A fitted model's guesses for materials that may not exist.

| compound | symmetry | functional | effective mass of a hole (m*h) [m_0] |
|---|---|---|---|
| PtTeS4 | C2/m | ML-r2SCAN+rVV10 | 0.67 |
| rhombohedral Ni2SrTeO6 | R-3 | ML-r²SCAN | 7.8 |
| orthorhombic FeTi3Nb2O12 | Pmna | ML-r2SCAN+U | 23.6 |
| trigonal CsLa2AgSe4 | P321 | ML-r²SCAN | 1.35 |